Surrogate-model predictions

formula & case & method & remark & transition level above valence band (-1/-2) [eV] \\
\hline
2H-MoS2 & N in place of one S atom beside substitutional Ga on the Mo sublattice & surrogate HSE06 & shallow levels aren't counted & 0.66 \\